Estimated by a model fitted to DFT

At the surrogate HSE06 level, the F_O-Li_Al complex in sapphire (Al2O3) (remark: shallow levels aren't counted) shows a transition level above valence band (+2/+1) of 0.31 eV.
According to ML-HSE06, a nearest-neighbor pair of a Li_i interstitial and an O_N substitution in wurtzite GaN (remark: shallow levels aren't counted) has a transition level above valence band (+2/0) of 3.09 eV.
According to ML-predicted HSE06, Zn at a W site beside O substituting for S in tungstenite (WS2) (P63/mmc) (remark: shallow levels aren't counted) has a transition level for 0/-1 relative to the VBM of 0.3 eV.
According to surrogate HSE06, the nearest-neighbour pair of substitutional N on the S site and the Ge_Mo substitutional defect in 2H-MoS2 (remark: shallow levels aren't counted) has a -2/-3 level relative to the VBM of 1.28 eV.
According to ML-estimated HSE06, a vacancy of Si next to interstitial Na in diamond cubic Si (Fd-3m) (remark: shallow levels aren't counted) has a transition level above valence band (+1/0) of 0.23 eV.
According to estimated HSE06, La on Ce's site next to a vacancy of Ce in ceria (CeO2) (Fm-3m) (remark: shallow levels aren't counted) has a transition level above valence band (0/-1) of 1.08 eV.
At the ML-predicted HSE06 level, the first-neighbour pair formed by the Sc-on-Al substitution and Mn substituting for Al in wurtzite AlN (remark: shallow levels aren't counted) shows a location of ε(0/-1) above the valence band edge of 2.34 eV.
At the ML-predicted HSE06 level, the Li_La-Mg_La complex in hexagonal La2O3 (remark: shallow levels aren't counted) shows a thermodynamic charge transition level (-1/-3) from the valence band of 1.54 eV.
According to surrogate HSE06, substitutional W on the Hf site and the As-on-Hf substitution side by side in HfO2 (Pca21) (remark: shallow levels aren't counted) has a location of ε(+1/0) above the valence band edge of 3.2 eV.
According to ML-HSE06, P on C's site next to interstitial Cu in diamond (remark: shallow levels aren't counted) has a +1/0 thermodynamic level (from VBM) of 2.77 eV.
According to ML-HSE06, the C_As-Sr_In complex in CuAu-I ordered InGaAs2 (an ordered alloy) (remark: shallow levels aren't counted) has a -1/-2 level relative to the VBM of 0.22 eV.
At the ML-estimated HSE06 level, substitutional Ti on the W site and Ti occupying one W site side by side in 2H-WSe2 (P63/mmc) (remark: shallow levels aren't counted) shows a transition level for -1/-2 relative to the VBM of 0.54 eV.
According to ML-estimated HSE06, the 1NN complex of C at an interstitial site with the Zr_i defect in monoclinic ZrO2 (remark: shallow levels aren't counted) has a transition level above valence band (0/-1) of 4.74 eV.
At the ML-estimated HSE06 level, calcium on the hafnium site beside beryllium at a zirconium site in HfZrO4 (Pc) (an ordered alloy) (remark: shallow levels aren't counted) shows a -1/-2 level, VBM-referenced of 1.45 eV.
At the estimated HSE06 level, a Ti_Y substitution beside Ge replacing an Y atom in bixbyite Y2O3 (remark: shallow levels aren't counted) shows a E(-2/-3) − E_VBM of 5.22 eV.
According to surrogate HSE06, a complex of an Ag atom occupying a C site and an extra, interstitial H atom in 4H-SiC (P63mc) (remark: shallow levels aren't counted) has a thermodynamic +1/0 level above the valence band of 0.86 eV.
According to ML-HSE06, Cl on O's site next to Ga on Mg's site in MgO (Fm-3m) (remark: shallow levels aren't counted) has a (+2/0) level measured from the valence band maximum of 5.01 eV.
According to ML-estimated HSE06, a nearest-neighbor pair of interstitial C and Mg at a Zn site in B4 ZnO (remark: shallow levels aren't counted) has a +1/0 thermodynamic level (from VBM) of 1.8 eV.
At the ML-predicted HSE06 level, the first-neighbour pair formed by C at a site normally held by Si and a single Li interstitial in α-quartz SiO2 (remark: shallow levels aren't counted) shows a transition level above valence band (+2/+1) of 0.06 eV.
According to surrogate HSE06, In substituting for Si as a nearest neighbour of one Ge atom in place of a host Si atom in β-Si3N4 (P63/m) (remark: shallow levels aren't counted) has a -1/-3 level relative to the VBM of 5.06 eV.
According to ML-predicted HSE06, a nearest-neighbor pair of iodine in place of one oxygen atom and barium in place of one zinc atom in InGaZnO4 (P2/m) (an ordered alloy) (remark: shallow levels aren't counted) has a thermodynamic charge transition level (+4/+3) from the valence band of 0.05 eV.
At the surrogate HSE06 level, Hf substituting for Be next to the Si_Be substitutional defect in wurtzite BeO (P63mc) (remark: shallow levels aren't counted) shows a (+2/0) level measured from the valence band maximum of 6.48 eV.
According to surrogate HSE06, a magnesium atom occupying a germanium site next to a Mo_Ge substitution in rutile GeO2 (remark: shallow levels aren't counted) has a thermodynamic charge transition level (0/-1) from the valence band of 3.16 eV.
According to ML-predicted HSE06, a nearest-neighbor pair of an oxygen atom at an interstitial site and an iron interstitial in bixbyite In2O3 (remark: shallow levels aren't counted) has a +2/+1 thermodynamic level (from VBM) of 1.31 eV.